formula & symmetry & case & functional & remark & result \\
\hline
Cr1 O6 P1 Sr2 & P6_3/mmc, #194 & - & ML-r²SCAN+U & - & elastic stiffness constant C44 63.9 GPa \\
H8 K1 O4 Tc1 Zn6 & C2/c, #15 & - & ML-HSE & - & estimated minimum direct band gap 2.04 eV \\
Cd1 Li2 O7 Ta2 & I4/mmm, #139 & - & ML-r²SCAN & - & elastic stiffness constant C11 322 GPa \\
Co3 La6 Pt1 & R3, #146 & - & ML-r²SCAN & - & site magnetic moment (max.) 0.78 Bohr magnetons \\
Ca2 Cl9 Ga1 Zn1 & Pnma, #62 & - & ML-r²SCAN shifted to the HSE06 gap & - & optical constant n at 589 nm 1.72 \\
I3 Li6 N1 & Fm-3m, #225 & N vacancy (VN) & ML-DD-RSH-CAM & further charges may be stable & donor ionization energy (+/0) 0.62 eV \\
Ga3 La1 Rh2 & Cmcm, #63 & - & ML-r²SCAN & - & volumetric mass density 8.38 g cm⁻³ \\
C9H6N2OP2 & P-1 & - & ML-r²SCAN + SOC & - & r2SCAN-calculated gap including spin-orbit effects 3.15 eV \\
Ge1 Sr1 Te2 & Pmc2_1, #26 & - & ML-r²SCAN+rVV10 and r²SCAN & - & square of the maximum thickness-mode electromechanical coupling factor 2.18 % \\
Co1 F8 Na6 & R-3m, #166 & - & ML-r²SCAN+U & - & net magnetic moment μ 0.231 Bohr magnetons per atom \\
PuTi3Te4Pb4O24 & I-4 & - & ML-r²SCAN shifted to the HSE06 gap & - & refractive index perpendicular to the c axis at 589 nm 2.30 \\
Mg1 O10 Te2 V2 & P-1, #2 & 300 K & ML-r²SCAN+U & - & median lifetime of heat-carrying phonons 7.4 ps \\